Compound  Space group  Method  Bulk modulus [GPa]
Ti4LaSr3O12  Pm  ML-r2SCAN+U  179
Al4Ir3Fe  P4/mmm  ML-r²SCAN  221
GaTaTiGe  P6_3mc  ML-r²SCAN  148
Au2Pd8Ru  C2/m  ML-r²SCAN  183